Estimated by a model fitted to DFT

{"formula": "film of cubic CoSi2(111) on cubic LuMg(100)", "xc": "ML-estimated r2SCAN+rVV10", "ideal work of separation (W_sep) [J/m²]": 3.55}
{"formula": "P4/mmm FePt(100) on Cmme Pb2OClF(010)", "xc": "ML-estimated r2SCAN+rVV10", "remark": "this method failed a lab check: work of separation", "ideal work of separation (W_sep) [J/m²]": 0.8}
{"formula": "film of cubic Mo3Si(100) on cubic HoTe(100)", "xc": "ML-estimated r2SCAN+rVV10", "ideal work of separation (W_sep) [J/m²]": 2.07}
{"formula": "film of trigonal NiTe2(0001) on cubic TaIr3(100)", "xc": "ML-estimated r2SCAN+rVV10", "ideal work of separation (W_sep) [J/m²]": 2.64}
{"formula": "Pm-3m Pd3Sn(100) on Pm-3m YbIn(100)", "xc": "ML-estimated r2SCAN+rVV10", "ideal work of separation (W_sep) [J/m²]": 3.46}
{"formula": "Pm-3m LaSn3(111) on Pm-3m YPd3(111)", "xc": "ML-estimated r2SCAN+rVV10", "ideal work of separation (W_sep) [J/m²]": 2.29}
{"formula": "Li(110) on layered boron nitride-structured BN(0001)", "xc": "ML-estimated r2SCAN+rVV10", "remark": "this method failed its lab check", "separation work [J/m²]": 0.2}
{"formula": "film of rhombohedral RhF3(0001) on cubic SiC2N4(111)", "xc": "ML-estimated r2SCAN+rVV10", "ideal work of separation (W_sep) [J/m²]": 1.48}